Surrogate-model predictions

formula, system, method, remark, result
wurtzite GaN, single Mn atom replacing Ga and substitutional S on the N site side by side, surrogate HSE06, shallow levels aren't counted, transition level for +1/0 relative to the VBM 1.22 eV
α-Ge, Te substituting for Ge and Si on the Ge sublattice side by side, ML-estimated HSE06, -, reaction energy gain for Si_Ge(0) + Te_Ge(+2) → Si_Ge–Te_Ge(+2) -0.08 eV